# Output of a DFT surrogate for materials that may not exist

formula & space group & case & functional & migration energy barrier [eV] \\
\hline
Co$_2$GeS$_4$ & I$\bar{4}$, tetragonal & interstitial cobalt ($\mathrm{Co_{i}}$) diffusion, ion charge: 1, path: the easiest & ML-HSE06 on a learned potential's paths & 0.9 \\
SrReN$_3$ & C2/c, monoclinic & vacancy-mediated strontium self-diffusion, ion charge: 2, path: the easiest & ML-HSE06 on a learned potential's paths & 1.6 \\
calcium titanate & Pnma, orthorhombic & vacancy-mediated oxygen self-diffusion, ion charge: -2, path: the easiest & ML-r²SCAN on a learned potential's paths & 0.6 \\
magnesium silicon nitride & R3, rhombohedral & interstitial magnesium ($\mathrm{Mg_{i}}$) diffusion, ion charge: 2, path: the easiest & ML-HSE06 on a learned potential's paths & 0.6 \\